* melt-quenched amorphous Ge₃₉Ga₂₇Te₂₄S₁₀: an ML model of a learned potential ρ 4.84 g/cm³
* amorphous Ge24Sb8Te68: an ML model of a learned potential ρ 5.51 g/cm³
* melt-quenched amorphous SiO₂-MgO (49 mol% MgO, balance SiO₂): an ML model of a learned potential ρ 2.60 g/cm³
* melt-quenched amorphous La₀.₅₂Al₀.₄₈O₁.₅: an ML model of a learned potential ρ 4.86 g/cm³
* amorphous As16Sb6S69Te9: an ML model of a learned potential ρ 3.15 g/cm³
* melt-quenched amorphous Si₀.₆₃Y₀.₃₂Al₀.₀₅O₁.₆₆N₀.₁₁: an ML model of a learned potential ρ 3.30 g/cm³
* melt-quenched amorphous As₄₁Te₄₀Ge₁₀Ga₉: an ML model of a learned potential ρ 5.11 g/cm³
* melt-quenched amorphous Te₆₀Ge₃₄Sb₆: an ML model of a learned potential ρ 5.55 g/cm³
* melt-quenched amorphous Ga₅₅Si₂₃Sb₂₂: an ML model of a learned potential ρ 4.79 g/cm³
* melt-quenched amorphous Si₀.₅₁La₀.₃₈Sr₀.₁₁O₀.₉₆N₀.₄₉: an ML model of a learned potential ρ 4.57 g/cm³
* melt-quenched amorphous Ge₀.₈₈Y₀.₁₂O₁.₀₇N₀.₅₈: an ML model of a learned potential ρ 4.14 g/cm³
* melt-quenched amorphous Si₀.₇₄Al₀.₂₆O₀.₉₉N₀.₅₈: an ML model of a learned potential ρ 2.70 g/cm³
* melt-quenched amorphous S₆₃Te₃₇: an ML model of a learned potential ρ 3.76 g/cm³
* amorphous Ga66Al34 oxynitride with 40% N: an ML model of a learned potential ρ 3.96 g/cm³
* amorphous Sr76Si24 oxide: an ML model of a learned potential ρ 4.09 g/cm³
* melt-quenched amorphous Al₂O₃-GeO₂-Ta₂O₅ (47 mol% Al₂O₃ and 4.5 mol% Ta₂O₅, balance GeO₂): an ML model of a learned potential ρ 3.61 g/cm³
* melt-quenched amorphous Se₅₈As₂₈Ge₁₄: an ML model of a learned potential ρ 4.12 g/cm³
* melt-quenched amorphous Ge₃₉Te₂₅Sb₂₁S₁₅: an ML model of a learned potential ρ 5.11 g/cm³
* amorphous Sr73Si27 oxynitride with 39% N: an ML model of a learned potential ρ 4.12 g/cm³
* melt-quenched amorphous Si₀.₆₁Al₀.₃₃Y₀.₀₆O₁.₃₈N₀.₂₈: an ML model of a learned potential ρ 2.75 g/cm³
* melt-quenched amorphous Si₀.₃₂Al₀.₃₁Sr₀.₂Ti₀.₁₇O₁.₁N₀.₃₇: an ML model of a learned potential ρ 3.32 g/cm³
* melt-quenched amorphous Sr₀.₅₄Si₀.₃₅Mg₀.₁₁O₀.₉₃N₀.₂₈: an ML model of a learned potential ρ 3.85 g/cm³
* melt-quenched amorphous Si₃₆Te₃₃Sb₃₁: an ML model of a learned potential ρ 4.89 g/cm³
* melt-quenched amorphous Te₄₃Se₂₈Ga₂₁Sb₈: an ML model of a learned potential ρ 5.26 g/cm³
* melt-quenched amorphous Se₄₈Sb₂₂Ge₁₆Te₁₄: an ML model of a learned potential ρ 4.87 g/cm³
* amorphous As75La20Ti5 oxide: an ML model of a learned potential ρ 4.21 g/cm³
* amorphous Si61Mg26Ta13 oxynitride with 23% N: an ML model of a learned potential ρ 3.50 g/cm³
* amorphous Si56Ti44 oxynitride with 32% N: an ML model of a learned potential ρ 3.25 g/cm³
* amorphous Ge30Si7Ga63: an ML model of a learned potential ρ 4.73 g/cm³
* amorphous Sb84Sr16 oxynitride with 26% N: an ML model of a learned potential ρ 4.98 g/cm³
* amorphous Ta57Al26Ti17 oxide: an ML model of a learned potential ρ 5.56 g/cm³
* melt-quenched amorphous Se₅₅Si₃₉S₄As₂: an ML model of a learned potential ρ 2.98 g/cm³